ML estimates for known or invented materials (not simulated directly)

Within ML-r2SCAN and HSE06, CsRb2CuIrO4 (C2/m) is found to have a vibrational part of the static dielectric constant of 4.3. Within ML-r2SCAN, CaSnF6 (R-3) is found to have a vibrational part of the static dielectric constant of 2.8. Within ML-r2SCAN, AgCaVO4 (I-4, #82) is found to have a vibrational part of the static dielectric constant of 5. Ag2BGaO4 (P21/c, #14) was studied in ML-r2SCAN, where its vibrational part of the static dielectric constant equals 6. Within ML-r2SCAN+U and HSE06, GeZnWO6 (P-31c, #163) is found to have a vibrational part of the static dielectric constant of 23. AgMg2AlSe4 (I-42m) was studied in ML-r2SCAN and r2SCAN+rVV10, where its vibrational part of the static dielectric constant equals 2.2. Within ML-r2SCAN and r2SCAN+rVV10, Al2Zn2Fe2Ni4S11 (C2, #5) is found to have a vibrational part of the static dielectric constant of 2.4. GaWSbO6 (P42nm) was studied in ML-r2SCAN and HSE06, where its vibrational part of the static dielectric constant equals 19. Within ML-r2SCAN and r2SCAN+rVV10, LiMg2GaSe4 (I-42m, #121) is found to have a vibrational part of the static dielectric constant of 2.5. Within ML-r2SCAN+rVV10 and HSE06, Cu3Bi2AsH15 (P213) is found to have a vibrational part of the static dielectric constant of 6. Within ML-r2SCAN and r2SCAN+rVV10, Sr4SbNTe (Cmcm, #63) is found to have a vibrational part of the static dielectric constant of 12. CaTa2FeO6 (R3, #146) was studied in ML-r2SCAN+U and HSE06, where its vibrational part of the static dielectric constant equals 15. Within ML-r2SCAN and r2SCAN+rVV10, ordered Hg0.2Mg0.8S (R3m, #160) is found to have a vibrational part of the static dielectric constant of 3.5. Within ML-r2SCAN and HSE06, Cr2CBrN2Cl (P-1, #2) is found to have a vibrational part of the static dielectric constant of 3.1. Mg4SiB6N7 (C2/c, #15) was studied in ML-r2SCAN, where its vibrational part of the static dielectric constant equals 4.6. CaMnTeO6 (P312) was studied in ML-r2SCAN+U and HSE06, where its vibrational part of the static dielectric constant equals 6. Within ML-r2SCAN+U+rVV10 and HSE06, Mn12In7GaF32 (P63/m, #176) is found to have a vibrational part of the static dielectric constant of 10. Within ML-r2SCAN and r2SCAN+rVV10, MgZn2Te3 (Cc, #9) is found to have a vibrational part of the static dielectric constant of 2.4. BaSrSc2Cr2O8 (I4mm) was studied in ML-r2SCAN+U and HSE06, where its vibrational part of the static dielectric constant equals 16. BaDy6Ge7O24 (P21/m, #11) was studied in ML-r2SCAN, where its vibrational part of the static dielectric constant equals 8. RuSe2 (Pa-3, #205) was studied in ML-r2SCAN, where its vibrational part of the static dielectric constant equals 5. Within ML-r2SCAN, Sr4Mg4As9P3N20O8 (P-1) is found to have a vibrational part of the static dielectric constant of 8. Within ML-r2SCAN and r2SCAN+rVV10, LaWSbO6 (P212121, #19) is found to have a vibrational part of the static dielectric constant of 14. Within ML-r2SCAN, Ba3La6Zn9Te17Se4 (I4/mcm) is found to have a vibrational part of the static dielectric constant of 10.